# Approximate values from a learned model for known or invented materials

We ran ML-r2SCAN with HSE06 band edges on a S self-interstitial (Sᵢ) in C2 N2 S2 Sr1 (C2/c, #15) (remark: further charges may be stable) and found that its (+/0) donor level above the valence band is 0.48 eV.